Rb2Pd3TiO12 [R-3m] / ML-HSE06 hybrid DFT / predicted Eg: 0.00 eV
β-Al0.25In0.5Ga1.25O3/β-(Al0.625Ga0.375)2O3 interface, pseudomorphic on β-Al0.75In0.25GaO3(−201) / an ML model of a dielectric-dependent hybrid + SOC (remark: this method failed a lab check) / VBM of β-Al0.25In0.5Ga1.25O3 relative to β-Al1.25Ga0.75O3: 0.65 eV
CuAgKSi4O10 (11-1) [P1, triclinic] / ML-r2SCAN meta-GGA / surface energy σ: 0.82 J m⁻²
HgTi4LaO9 [C2, monoclinic] / ML-r²SCAN+U and HSE06 / static dielectric constant ε0: 27.6